* Nd2Si2O7 (P3112): ML-r2SCAN static dielectric constant κ 12
* monoclinic Al1 O8 Sc1 V2 (No. 12): ML-r2SCAN+U, with HSE06's ε∞ static dielectric constant κ 12
* Ca2Co(OH)6 (P21/c): ML-r2SCAN+U and HSE06 static dielectric constant κ 12
* CsCdP3O9 (Pnma): ML-r2SCAN, with HSE06's ε∞ static dielectric constant κ 5.6
* tetragonal strontium orthogermanate (No. 135): ML-r2SCAN static dielectric constant κ 14
* Na6HgS4 (P63mc): ML-r2SCAN and r2SCAN+rVV10 static dielectric constant κ 9
* monoclinic Al2 Hg3 S6 (No. 15): ML-r2SCAN and r2SCAN+rVV10 static dielectric constant κ 14
* triclinic Ca1 Ce1 La4 Nb6 O24 (No. 2): ML-r2SCANh static dielectric constant κ 29